Estimates, from a fitted model

# ML-estimated thermal conductivity [W/(m K)]; ML-estimated heat of formation [eV/atom]
YCsO₂: 2.41, -2.98
Sc₀.₅Yb₁.₅Si₂O₇: 3.87, -3.50
YSbSe₂O: 1.65, -1.73
Cd0.58Sr0.42F2: 1.93, -3.15
Mg₃Hg₃Cr₃O₁₃S₂: 2.07, -1.93
europium tantalate: 4.46, -3.44
AgSn₀.₈₈Bi₀.₁₂Se₂: 0.403, -0.33
AlTaF₂: 6.6, -2.21
Yb₃O₄F: 3.74, -3.82
Tm₀.₉₃₁₂Lu₀.₀₂₈₈Te: 9.9, -1.57
Ni₂O: 23.9, -0.62
SrGd2(CuO3)2 [I4/mmm]: 3.61, -2.62
TlGa3Se5: 0.73, -0.71
Dy2MgS4: 2.83, -2.14
Ag₀.₀₁Cs₀.₉₉TaO₃: 3.06, -2.86
Sc₃Ba₄GdO₁₀: 1.52, -3.52
Ti₁.₀₀₇Se₁.₉₂S₀.₀₈: 3.16, -1.23
BiAg₃Se₃: 0.241, -0.20
Cs₃Sb₂I₆Cl₃: 0.276, -1.16
Na₅RbTe₃: 1.59, -1.10
Mo5Si0.37Pt2.63: 10.7, -0.24
Ca2O: 78, -2.14
PrAs₂Rh₂ [I4/mmm]: 13.4, -0.98
VDy₃O₇: 1.39, -3.51